Ba3SrCu24P8 [C2/m, #12] by ML-DFT-r2SCAN → visible transmittance T_vis at a film thickness of 10 nm 30.1 %
Ac2MgMnO6 [R-3, #148] by ML-r2SCAN+U shifted to the HSE06 gap → long-wavelength birefringence 0.0166
amorphous Si46B34Al20 oxide by ML-r2SCAN+rVV10 (remark: a learned potential made the glass) → mean bond length 1.578 angstrom
RaGe(BO3)2 [R-3, #148], absolute temperature 300 K by ML-DFT-r2SCAN → 4ph percentage of the scattering rate of heat-carrying modes 10.3
C9H24Cl2B2Al [P-1, #2] by ML-DFT-r2SCAN → non-SOC r2SCAN band gap 6.10 eV
CrAlB4 [C2/m, #12] by ML-DFT-r2SCAN (remark: probably metallic, and in good metals electrons carry most of the heat) → minimum phonon thermal conductivity 3.10 W m⁻¹ K⁻¹
SrCuZn6 [Cmcm, #63] by ML-DFT-r2SCAN → localized surface plasmon resonance quality factor −ε_1/ε_2 at 633 nm 0.91
ZnPdPt2O6 [Cmmm, #65], absolute temperature 300 K by ML-DFT-r2SCAN → lattice heat conductivity 20.8 W m⁻¹ K⁻¹
ZnScO2 [P3, #143] by ML-DFT-r2SCAN → Im ε_inter at ħω = 2 eV 3.20
C26H16GeSe4O4 [P-1, #2] by ML-r2SCAN+rVV10 → Debye temperature 250 K
Y7NbV8O32 [I-4] by ML-DFT-r2SCAN → mass density 4.78 g/cm³
TlZrF5 [P21/c, #14] by ML-DFT-HSE06 → predicted direct gap E_g,dir with spin-orbit coupling included 5.86 eV
SrCaNBr [R3m, #160] by ML-DFT-r2SCAN → largest electromechanical coupling k_t² 1.68 %
K3GdU2O9 [P-3m1, #164] by ML-DFT-r2SCAN → SOC-corrected formation energy -3.12 eV/atom
CaYSn2Ge [P4/mmm, #123] by ML-DFT-r2SCAN → fraction of incident sunlight absorbed by an opaque specimen 32.1 %
Zr6PtSn2 [P-62m, #189] by ML-DFT-r2SCAN → localized surface plasmon resonance quality factor −ε_1/ε_2 at 633 nm 0.07
Cr2MnIr [Immm, #71] by ML-DFT-r2SCAN → cohesion energy calculated with SO coupling 4.32 eV/atom
SnBeSe2 [P-4m2] by ML-DFT-r2SCAN → electron mass parallel to the c-axis 0.46 m_0
ThCuPO [P4/nmm, #129] by ML-DFT-r2SCAN → 400–700 nm absorption cross section per volume of a sphere in water in the small-particle limit 7.52 μm²/μm³
Ag2SnZnTe4 [P21, #4] by ML-r2SCAN+rVV10 → mass density 6.01 g/cm³
CsKCdBr4 [P21/m, #11] by ML-r2SCAN with spin–orbit coupling → r²SCAN energy gap with spin-orbit interaction 3.73 eV
Ba3Ti2In7 [R-3m] by ML-DFT-r2SCAN → A^U 0.149
KCo4Si6 [I-42m] by ML-DFT-r2SCAN → Young's modulus of elasticity 215 GPa
K7In5S10 [C2/c] by ML-r2SCAN+rVV10 shifted to the HSE06 gap → refractive index for 589 nm light polarised parallel to the c-axis 2.23